Rough figures, taken from calculations and perturbed at random

Calculations on the complex formed by a Te dopant on a P site and a Zn dopant on a Ga site (Te<sub>P</sub>–Zn<sub>Ga</sub>) in zincblende gallium(III) phosphide in F-43m with approximate hybrid DFT (HSE06) yield an E<sub>bind</sub> (E<sub>F</sub> at the CBM, > 0 is attractive) of 0.19 eV.
Calculations on Cl on O's site next to N on O's site in beta-Ga2O3 in C2/m with approximate hybrid DFT (HSE06) (remark: Cl_O–N_O(+4) may not be converged) yield an E<sub>bind</sub> ((Cl<sub>O</sub>–N<sub>O</sub>)[4+] from Cl<sub>O</sub>[1+] + N<sub>O</sub>[3+], > 0 is attractive) of -1.95 eV.
With approximate hybrid DFT (HSE06), we obtain for the complex formed by a substitutional Sn dopant and interstitial C (Sn<sub>C</sub>–C<sub>i</sub>) in carbon in Fd-3m (remark: Sn_C–C_i(-2) may not be converged) an E<sub>bind</sub> (E<sub>F</sub> at the CBM, > 0 is attractive) of 3.38 eV.
Calculations on the complex formed by a Be dopant on a Ga site and the H interstitial (Be<sub>Ga</sub>–H<sub>i</sub>) in wurtzite gallium(III) nitride in P6<sub>3</sub>mc with approximate hybrid DFT (HSE06) yield an E<sub>bind</sub> ((Be<sub>Ga</sub>–H<sub>i</sub>)[0] from Be<sub>Ga</sub>[1-] + H<sub>i</sub>[1+], > 0 is attractive) of 1.93 eV.
With approximate hybrid DFT (HSE06), we obtain for the complex formed by a P dopant on a Si site and a P dopant on a Si site (P<sub>Si</sub>–P<sub>Si</sub>) in 4H-carborundum an E<sub>bind</sub> ((P<sub>Si</sub>–P<sub>Si</sub>)[1+] from P<sub>Si</sub>[1+] + P<sub>Si</sub>[1+] + e⁻, > 0 is attractive) of -0.08 eV.
Calculations on the complex formed by a substitutional C dopant and a substitutional Sb dopant (C<sub>Si</sub>–Sb<sub>Si</sub>) in diamond cubic elemental silicon with approximate hybrid DFT (HSE06) yield an E<sub>bind</sub> (E<sub>F</sub> at the CBM, > 0 is attractive) of -0.13 eV.
With approximate hybrid DFT (HSE06), we obtain for the complex formed by a Ca dopant on a Hf site and a Lu dopant on a Hf site (Ca<sub>Hf</sub>–Lu<sub>Hf</sub>) in monoclinic hafnium dioxide (remark: the host may rearrange around Ca_Hf–Lu_Hf(0); the host may rearrange around Ca_Hf(0)) an E<sub>bind</sub> (neutral pair from neutral constituents, > 0 is attractive) of 0.9 eV.
Calculations on the complex formed by a N dopant on an O site and an Al-site vacancy (N<sub>O</sub>–V<sub>Al</sub>) in theta-aluminium oxide in C2/m with approximate hybrid DFT (HSE06) (remark: N_O–v_Al can rearrange into a lower defect) yield an E<sub>bind</sub> (neutral pair from neutral constituents, > 0 is attractive) of 3.13 eV.
Calculations on the complex formed by a Ga-on-As antisite and a S dopant on an As site (Ga<sub>As</sub>–S<sub>As</sub>) in zincblende gallium(III) arsenide with approximate hybrid DFT (HSE06) yield an E<sub>bind</sub> ((Ga<sub>As</sub>–S<sub>As</sub>)[1-] from Ga<sub>As</sub>[2-] + S<sub>As</sub>[1+], > 0 is attractive) of 0.59 eV.
Calculations on the complex formed by a N dopant on an O site and a La-site vacancy (N<sub>O</sub>–V<sub>La</sub>) in rhombohedral lanthanum aluminum oxide in R-3c with approximate hybrid DFT (HSE06) yield an E<sub>bind</sub> ((N<sub>O</sub>–V<sub>La</sub>)[4-] from N<sub>O</sub>[1-] + V<sub>La</sub>[3-], > 0 is attractive) of -0.46 eV.
With approximate hybrid DFT (HSE06), we obtain for Hf on In's site next to a vacancy of In in bixbyite In2O3 in Ia-3 (remark: the host may rearrange around Hf_In–v_In(+1)) an E<sub>bind</sub> (E<sub>F</sub> at midgap, > 0 is attractive) of 0.76 eV.
With approximate hybrid DFT (HSE06), we obtain for the complex formed by a N dopant on an O site and a Sn dopant on an In site (N<sub>O</sub>–Sn<sub>In</sub>) in indium gallium zinc oxide in P2/m (long-range-ordered alloy) an E<sub>bind</sub> (neutral pair from neutral constituents, > 0 is attractive) of 1.38 eV.